Estimated by a model fitted to DFT

alpha-quartz SiO2 in P3221, nearest-neighbour pair of the Na interstitial and substitutional P on the O site / ML-estimated HSE06 / neutral complex dissociation energy 4.7 eV
β-Si3N4, nearest-neighbour configuration of an extra Li atom between lattice sites and a single Ge atom replacing Si / ML-estimated HSE06 / charge-neutral pair binding energy 0.77 eV
monoclinic ZrO2, nearest-neighbor pair of substitutional Te on the O sublattice and an As atom occupying a Zr site / surrogate HSE06 / binding energy (positive if they attract) (between neutral defects) 1.33 eV
wurtzite GaN, silicon substituting for nitrogen beside phosphorus on the nitrogen site / surrogate HSE06 / binding energy (positive if they attract) (between neutral defects) 0.42 eV
zinc-blende GaAs, Be substituting for Ga paired with a Re atom occupying a Ga site / ML-predicted HSE06 (remark: shallow levels aren't counted) / (+1/0) level measured from the valence band maximum 0.47 eV
HfZrO4 in Pc, La_Zr substitutional defect as a nearest neighbour of the Sc-on-Hf substitution, an ordered alloy / ML-predicted HSE06 / binding energy associated with La_Zr(0) + Sc_Hf(0) → La_Zr–Sc_Hf(0) 0.98 eV
diamond, interstitial K atom immediately neighbouring one H atom in an interstitial position / surrogate HSE06 / association energy for H_i(0) + K_i(+1) → H_i–K_i(+1) 0.44 eV
2H-WSe2, single Cr interstitial next to the Mo-on-W substitution / ML-predicted HSE06 / binding energy with pair and constituents neutral 0.08 eV
bixbyite In2O3, Te_O-H_i pair / ML-HSE06 (remark: shallow levels aren't counted) / ε(+7/+5) − E_V 0.31 eV
4H-SiC, one Cu atom in an interstitial position and an interstitial N atom on neighbouring sites / ML-estimated HSE06 (remark: shallow levels aren't counted) / +1/0 charge-state transition energy above the VBM 1.13 eV
CdTe in F-43m, Sr on Cd moving with a neighbouring V_Cd, q = -2, zinc-blende / surrogate r2SCAN / migration barrier 1.45 eV
polar orthorhombic HfO2, complex of a B_Hf substitution and a Ni interstitial / ML-predicted HSE06 (remark: shallow levels aren't counted) / energy of the +3/+1 transition above the valence band top 1.5 eV
wurtzite ZnO, nearest-neighbor pair of a Li_i interstitial and an extra, interstitial iron atom / ML-HSE06 / binding energy with the Fermi level at the valence band's top -1.11 eV
alpha-Al2O3 in R-3c, Fe_Al-Fe_Al complex / estimated HSE06 / neutral complex dissociation energy 0.29 eV
bulk 2H-MoS2, complex of Ge at a Mo site and a Li atom at an interstitial site / estimated HSE06 / binding energy when E_F lies at mid-gap 1 eV
A-La2O3, Be replacing a La atom paired with a missing O atom / ML-predicted HSE06 (remark: shallow levels aren't counted) / thermodynamic charge transition level (+1/0) from the valence band 4.1 eV
c-Si, one Co atom in an interstitial position in the first coordination shell of an empty Si lattice site / ML-HSE06 (remark: shallow levels aren't counted) / ε(-1/-2) above the valence band maximum 1.11 eV
zinc-blende InP, -4 state of the Sr_In–V_In complex / ML-predicted r2SCAN / migration barrier 2.01 eV
zinc-blende SiGe, C on Ge's site next to a vacancy of Si, an ordered alloy / ML-HSE06 / binding energy with the Fermi level at the valence band's top 0.19 eV
tetragonal SrTiO3 in I4/mcm, complex of iron substituting for titanium and an iron interstitial / estimated HSE06 (remark: shallow levels aren't counted) / E(+1/0) − E_VBM 1.66 eV
beta-Ga2O3, N on the O sublattice immediately neighbouring the Mo_Ga substitutional defect / ML-predicted HSE06 (remark: shallow levels aren't counted) / thermodynamic charge transition level (+2/+1) from the valence band 2.23 eV
germanium, Be at a site normally held by Ge in the first coordination shell of an interstitial O atom / ML-HSE06 (remark: shallow levels aren't counted) / location of ε(0/-2) above the valence band edge 0.03 eV
ZrSiO4 in I41/amd, vacancy of O next to interstitial Cu / estimated HSE06 (remark: shallow levels aren't counted) / energy of the 0/-1 transition below the conduction band bottom 1.2 eV
rutile SnO2, Ca_Sn substitution next to an extra, interstitial Mn atom / ML-predicted HSE06 (remark: shallow levels aren't counted) / +2/+1 level relative to the VBM 1.05 eV